Estimates, from a fitted model

# ML-estimated band gap [eV]; ML-estimated bulk modulus [GPa]; ML-estimated Debye temperature Θ_D [K]; ML-estimated ΔH_f [eV/atom]; ML-estimated thermal conductivity [W m⁻¹ K⁻¹]
boron diselenide = 1.98, 13.6, 175, -0.22, 5.1
praseodymium zinc titanium oxide Pr2ZnTiO6 = 3.35, 156, 435, -3.28, 2.5
Cu3Sb3ClO6F4 = 1.82, 59, 308, -1.54, 2.3
ReTe0.9O0.1Se = 0.72, 69, 217, -0.35, 3.9
BaLa2S2F4 = 3.50, 80, 333, -3.65, 2.0
bismuth manganese magnesium oxide BiMn0.99Mg0.01O3 = 0.92, 97, 335, -1.67, 2.2
niobium sodium copper selenide Nb2Na3CuSe12 = 1.27, 27.0, 188, -0.71, 1.0
Cu1.72Ag0.28ZnSnS4 (I-4) = 1.48, 69, 296, -0.58, 2.7
I2O7 = 3.11, 28.2, 275, -0.14, 5.6
terbium silver oxide Tb5AgO8 = 3.76, 142, 365, -3.42, 2.0
gallium copper selenide Ga1.7Cu0.3Se2.8 = 1.84, 47.2, 249, -0.72, 2.8
Gd3WO5.97S0.03Cl3 (P63/m) = 3.68, 109, 329, -3.07, 1.6
La2ZnRuO6 = 0.88, 158, 368, -2.65, 2.5
Fe1.08Te0.76Se0.24 = 0.55, 36.4, 195, -0.20, 2.5
GeS0.68Se0.32 = 1.44, 38.5, 251, -0.34, 1.4
potassium cesium sodium antimonide K0.02Cs0.98Na2Sb = 0.78, 18.5, 159, -0.52, 0.77
Y0.6Fe0.4H0.2O1.4 = 2.05, 136, 431, -2.84, 2.9
KYSe2 (R-3m) = 3.28, 39.5, 256, -2.02, 3.3
Fe2NF = 1.82, 133, 426, -0.94, 7.2
SmVSe4 = 0.80, 51, 205, -1.24, 1.3
silver potassium bromide Ag0.92K0.08Br = 2.43, 31.9, 136, -0.60, 0.35
K3In0.8Sb1.2Br9 = 2.54, 13.8, 135, -1.30, 0.33
ScAgTe2 = 0.79, 46.8, 184, -0.92, 1.0
GeO0.83Se0.17 = 2.04, 41.5, 294, -1.14, 2.0
SrClI = 5.86, 30.7, 182, -2.44, 0.8
Dy4GaPS9 = 2.40, 70, 290, -1.75, 1.0
Ga4ICl3O4 = 4.05, 28.2, 230, -1.77, 2.9
Mn0.4Zn0.6SiN2 = 3.88, 194, 684, -1.03, 10
copper(II) hexafluorozirconate = 4.01, 11.7, 276, -3.19, 2.2
ZrS1.3Te0.7 = 0.80, 36.7, 228, -1.52, 3.4
yttrium tin sulfide Y2SnS4 = 1.86, 61, 278, -1.80, 1.4
In2VO3(PO4) = 2.72, 128, 410, -2.29, 3.8